Predictions of a model fitted to DFT for real and hypothetical materials (not simulated directly):

[ML-r²SCAN] YFeNi4 in P-6m2: plasma frequency = 3.99 eV
[ML-r²SCAN+rVV10] Li(NH3)Cl in Cmc2_1, No. 36: hole mass = 3.3 m_e
[ML-r²SCAN+rVV10 with HSE06 band edges] PbTi3O7(101) (P2_1/m) covered by VRh3(100) (Pm-3m) (remark: this method failed a lab check): electron barrier = 0.61 eV
[ML-r²SCAN+rVV10 with HSE06 band edges] Bi4In2S9 in P-3c1, Pb on Bi's site, in the growth that favours it most (remark: further charges may be stable): formation energy with Fermi level in mid gap = 0.02 eV
[ML-r²SCAN] MnAu2Co3 in P4/mmm, No. 123, (001) surface plane: surface energy = 1.14 J/m2
[ML-r²SCAN+rVV10 with HSE06 band edges] HfSe3(001) (P2_1/m) covered by Sb2Te(0001) (P-3m1) (remark: this method failed a lab check): electron barrier = 0.18 eV
[ML-r²SCAN] YFe3Ge2 in P6/mmm, (20-21) surface: work function = 3.91 eV
[ML-r²SCAN+rVV10] Rb3PaSn2Te6 in C2/m, No. 12: estimated band gap = 0.97 eV
[ML-HSE06] CsDyS4 in P4/nbm, No. 125, missing Cs atom (remark: further charges may be stable; 4f levels left out): transition level above valence band (0/-1) = 0.03 eV
[ML-r²SCAN+rVV10] Ti(0001) (P6_3/mmc) grown on N(100) (Fd-3m), coincidence cell 4 (remark: this method failed a lab check): work of separation = 4.33 J/m²
[ML-r²SCAN+rVV10] amorphous Ca50N37H13 at 2.849 g/cm³ (remark: a learned potential made the glass): formation energy = -0.76 eV/atom
[ML-HSE06] BaSi7P10 in P1, No. 1, O-for-P substitution (remark: further charges may be stable): transition level above valence band (+1/0) = 1.33 eV
[ML-r²SCAN] Ca9As2Te6 in P-31m, No. 162, neutral missing Te atom, tellurium chemical potential at its upper limit: formation energy = 4.32 eV
[ML-r²SCAN with HSE06 band edges] Nb3Pt on Si(001), with segregated Sn (remark: this method failed a lab check): electron barrier = 0.42 eV
[ML-HSE06+SOC] In0.25Ga0.75As0.3125Sb0.6875/Ga0.75Al0.25Sb, strained to In0.375Al0.625Sb (001) (remark: this method failed a lab check): electron barrier from the first layer into the second = 0.56 eV
[ML-r²SCAN+rVV10] B3AsP2 in Cc, No. 9, (010) surface plane, from the bulk band edges: ionization energy = 5.33 eV